Estimates from a network trained on simulations for real and hypothetical materials

Calculations on LuP3O9 in Cc with ML-DFT (r2SCAN) yield an ion-clamped dielectric constant of 2.45. Calculations on TlAg2TaSe4 in Ama2, no. 40 with ML-DFT (r2SCAN) yield a high-frequency dielectric constant ε∞ (r2SCAN) of 6.27. Calculations on Zn5Al4S11 in P1, no. 1 with ML-hybrid DFT (HSE06) yield an ion-clamped dielectric constant of 4.78. With ML-r2SCAN+U and HSE06, we obtain for MnZnCoF9 in P-1 an ion-clamped dielectric constant of 2.76. Calculations on K5LuW3O13 in Cmcm with ML-DFT (r2SCAN) yield a high-frequency dielectric constant ε∞ (r2SCAN) of 2.78. With ML-DFT (r2SCAN), we obtain for BaY2O4 in Imm2 an ion-clamped dielectric constant of 3.94. With ML-DFT (r2SCAN), we obtain for CaBi2TiO6 in P3m1, no. 156 an ion-clamped dielectric constant of 5.50. With ML-DFT (r2SCAN), we obtain for ZnBe4S5 in C2/m a high-frequency dielectric constant ε∞ (r2SCAN) of 5.15. Calculations on RaCa3Te4 in Pm-3m, no. 221 with ML-r2SCAN and r2SCAN+rVV10 yield an ion-clamped dielectric constant of 5.88. With ML-DFT (r2SCAN), we obtain for BaAu2SnTe4 in I222, no. 23 an ion-clamped dielectric constant of 9.1. Calculations on Ca3Ga3Si9H11 in P-3m1, no. 164 with ML-DFT (r2SCAN) yield an ion-clamped dielectric constant of 7.80. Calculations on caesium aluminate (CsAlO2) in P-3, no. 147 with ML-hybrid DFT (HSE06) yield an ion-clamped dielectric constant of 2.76. With ML-HSE06, on the structure from r2SCAN, we obtain for Gd2PuCrB6O18 in P-1, no. 2 an ion-clamped dielectric constant of 3.57. Calculations on dicalcium germanate (Ca2GeO4) in Fddd, no. 70 with ML-hybrid DFT (HSE06) yield an ion-clamped dielectric constant of 2.99. With ML-r2SCAN+U and HSE06, we obtain for MgLu2O4 in Fd-3m, no. 227 an ion-clamped dielectric constant of 3.39. Calculations on cobalt(III) phosphate (CoPO4) in C2/m, no. 12 with ML-DFT (r2SCAN) yield a high-frequency dielectric constant ε∞ (r2SCAN) of 4.87. Calculations on BaSrSeS in R3m, no. 160 with ML-hybrid DFT (HSE06) yield an ion-clamped dielectric constant of 4.48. With ML-DFT (r2SCAN), we obtain for ZnBaO2 in Pmn2_1, no. 31 a high-frequency dielectric constant ε∞ (r2SCAN) of 4.08. Calculations on SrGe4N4O2 in P1, no. 1 with ML-hybrid DFT (HSE06) yield an ion-clamped dielectric constant of 4.23. With ML-DFT (r2SCAN), we obtain for Ba6GeNb4O18 in R-3m, no. 166 an ion-clamped dielectric constant of 4.56. Calculations on CuSnOS in P-1, no. 2 with ML-r2SCAN and HSE06 yield an ion-clamped dielectric constant of 7.69. Calculations on Ca2Mg4Mn2Al2ZnS12 in P1 with ML-r2SCAN and r2SCAN+rVV10 yield an ion-clamped dielectric constant of 4.42. With ML-hybrid DFT (HSE06), we obtain for Ba4NF5 in Pm-3, no. 200 an ion-clamped dielectric constant of 2.91. With ML-r2SCAN and r2SCAN+rVV10, we obtain for Ca3Si2O5(OH)4 in P31m, no. 157 an ion-clamped dielectric constant of 2.62.